Estimates, from a fitted model

% P-3m1 NaCeMgAs2: ML-estimated lattice constant c = 10.23 Å
% Ca4B11O20I: ML-estimated bandgap = 6.46 electron volts
% Pt2N6: ML-estimated formation enthalpy = 0.9 eV/atom
% Fe3Te4: ML-estimated formation enthalpy = -0.16 eV/atom
% R-3m MgCO2: ML-estimated lattice constant c = 10.49 Å
% AlC2H6SeF3: ML-estimated bandgap = 4.50 electron volts
% EuLu2S4: ML-estimated bandgap = 1.93 electron volts
% Ga3Rh5: ML-estimated melting point = 1700 kelvins
% Cs2OsO3 (space group P2_1/m): ML-estimated bandgap = 0.84 electron volts
% K4Sn3Se14: ML-estimated bandgap = 1.93 electron volts
% NaGaSe2: ML-estimated high-frequency dielectric constant = 5.4
% AuClO2F6: ML-estimated bandgap = 2.83 electron volts